At the ML-r²SCAN+rVV10 level, C₂₂H₃₄MnP₆O₁₂ (P1̄) shows a hole mass of 31 m_e.

According to ML-r2SCAN meta-GGA, Ni₂BaS₃ (Cmcm) has a hole mass of 1.4 m_e.

At the ML-r²SCAN+rVV10 level, SmO₂BrCl₄ (Pnma) shows a hole mass of 5 m_e.

According to ML-r²SCAN+rVV10, BaAsSe₃ (P2₁/c) has a hole mass of 1.8 m_e.

At the ML-r2SCAN meta-GGA level, monoclinic BiBa₂SbO₆ shows a hole mass of 0.7 m_e.

At the ML-r2SCAN meta-GGA level, FrSeO₂F (P2₁/m) shows a hole mass of 2.5 m_e.

According to ML-r²SCAN+U+rVV10, CeKCs₂Br₆ (Fm3̄m) has a hole mass of 27 m_e.

At the ML-r²SCAN+rVV10 level, C₁₃H₉I₂N₅ (P1̄) shows a hole mass of 5 m_e.

At the ML-r2SCAN meta-GGA level, PdCuP₂O₇ (C2) shows a hole mass of 8 m_e.

According to ML-r²SCAN+rVV10, ReTiNaKH₄Cl₁₆ (P1̄) has a hole mass of 11 m_e.

According to ML-r²SCAN+rVV10, C₇H₉Cl₃O (P2₁/c) has a hole mass of 9 m_e.

At the ML-r2SCAN meta-GGA level, Ba2InF7 (P4/mbm) shows a hole mass of 10 m_e.

According to ML-r²SCAN+rVV10, P2H12CuN8O8 (C2/c) has a hole mass of 15 m_e.

At the ML-r²SCAN+U level, MnZnBi₂O₆ (P4mm) shows a hole mass of 1.5 m_e.

According to ML-r2SCAN meta-GGA, La₄As₂Se₃ (Immm) has a hole mass of 0.7 m_e.

According to ML-HSE06 with spin-orbit coupling where it matters, averaged at 300 K, over all directions, Ga₄Pb₃O₁₂ (P1̄) (carriers: holes) has a mean hole mass in HSE06 of 6 mₑ.